Approximate values from a learned model for known or invented materials (not calculations).

Compound & Symmetry & System & Functional & Remark & Result \\
\hline
V$_5$Ru & No. 65 & (150) surface & ML-r²SCAN & - & work function 3.90 eV \\
Rb3PS4 & P-421c & (100) surface, from the bulk band edges & ML-HSE06 & - & ionization potential 5.20 eV \\
a-NO$_2$/monolayer WS$_2$ & - & - & ML-r2SCAN with hybrid band edges & a learned potential made the glass; this method failed a lab check & electron barrier 1.28 eV \\
Mg$_2$VN$_3$ & No. 36 & Li$_{\mathrm{Mg}}$ & ML-DD-RSH-CAM & further charges may be stable & transition level above valence band (0/-1) 0.82 eV \\
Pd & Fm-3m & dilute Ga solute & ML-r²SCAN & - & heat of solution from its element -2.02 eV \\
MgZn$_5$Se$_3$S$_3$ & No. 25 & - & ML-r²SCAN & - & estimated band gap 2.33 eV \\
R-3m PtCoO2(0001) on F-43m CuI(100) & - & - & ML-r2SCAN+rVV10 with HSE06 band edges & this method failed a lab check & electron barrier 1.73 eV \\
Pd8InTe2 & C2/m & - & ML-r²SCAN & - & shear modulus 28.7 GPa \\
NbFe$_2$MoO$_8$ & No. 1 & - & ML-r2SCAN+U & - & mean electron mass 6.2 electron masses \\
NbCr2 on 4H-SiC(0001) & - & - & ML-r²SCAN & - & interface energy 1.83 J/m² \\
MgSiN2 & Pna21 & Rh on Mg's site & ML-r2SCAN with HSE06 band edges & further charges may be stable & transition level above valence band (0/-1) 3.28 eV \\
In0.3125Ga0.6875As0.1875Sb0.8125/In0.8125Ga0.1875As0.75P0.25 on In0.5Al0.5As(001) & - & - & ML-HSE06 + SOC & this method failed a lab check & electron barrier from the first layer into the second -0.57 eV \\